Estimated by a model fitted to DFT

{"formula": "cubic Li2S(111) on top of rhombohedral MgPSe3(0001)", "xc": "ML-predicted r2SCAN+rVV10", "interface separation energy [J m-2]": 0.25}
{"formula": "tetragonal CoPt(100) on top of orthorhombic Y3Ge5(001)", "xc": "ML-predicted r2SCAN+rVV10", "interface separation energy [J m-2]": 3.26}
{"formula": "fluorite-type NiSi2(111) on top of cubic V3Ge(111)", "xc": "ML-predicted r2SCAN+rVV10", "interface separation energy [J m-2]": 4.1}
{"formula": "Fm-3m LaBi(100) on Fm-3m Co2FeAl(111)", "xc": "ML-predicted r2SCAN+rVV10", "interface separation energy [J m-2]": 2.29}
{"formula": "P42/mnm Ti2N(110) on P3121 Te(10-10)", "xc": "ML-predicted r2SCAN+rVV10", "remark": "this method failed a lab check: work of separation", "interface separation energy [J m-2]": 3.39}
{"formula": "Mo(110) on CaF2(110) (fluorite structure)", "xc": "ML-predicted r2SCAN+rVV10", "remark": "this method failed a lab check: a work of adhesion's change between two substrates", "work of interfacial separation per unit area [J m-2]": 0.66}
{"formula": "c-BN(110) on top of trigonal Li2CeP2(0001)", "xc": "ML-predicted r2SCAN+rVV10", "interface separation energy [J m-2]": 0.88}
{"formula": "Ce(001) on Ti2N(101) (anti-rutile structure)", "xc": "ML-predicted r2SCAN+rVV10", "remark": "this method has passed no lab check, and failed one on pairs that react", "work of interfacial separation per unit area [J m-2]": 2.8}
{"formula": "orthorhombic FeAl6(111) on top of 1T-PtTe2(0001)", "xc": "ML-predicted r2SCAN+rVV10", "interface separation energy [J m-2]": 0.88}
{"formula": "orthorhombic BaZnOS(110) on top of olivine-type Ca2GeO4(101)", "xc": "ML-predicted r2SCAN+rVV10", "interface separation energy [J m-2]": 1.79}
{"formula": "hexagonal HfB2(10-11) on top of orthorhombic YF3(010)", "xc": "ML-predicted r2SCAN+rVV10", "remark": "this method failed a lab check: work of separation", "interface separation energy [J m-2]": 0.96}
{"formula": "tetragonal NbPd3(001) on top of tetragonal ZnF2(100)", "xc": "ML-predicted r2SCAN+rVV10", "remark": "this method failed a lab check: work of separation", "interface separation energy [J m-2]": 1.69}
{"formula": "orthorhombic CaTi2O4(001) on top of rhombohedral Al4C3(0001)", "xc": "ML-predicted r2SCAN+rVV10", "remark": "this method failed a lab check: work of separation", "interface separation energy [J m-2]": 1.62}
{"formula": "C15 HfMo2(111) on top of tetragonal CoSn2(110)", "xc": "ML-predicted r2SCAN+rVV10", "interface separation energy [J m-2]": 4.33}
{"formula": "P-3m1 Rb2PtC2(10-10) on F-43m BeSe(100)", "xc": "ML-predicted r2SCAN+rVV10", "interface separation energy [J m-2]": 0.77}
{"formula": "cubic Cu3Au(111) on top of tetragonal CuAu(001)", "xc": "ML-predicted r2SCAN+rVV10", "interface separation energy [J m-2]": 3.15}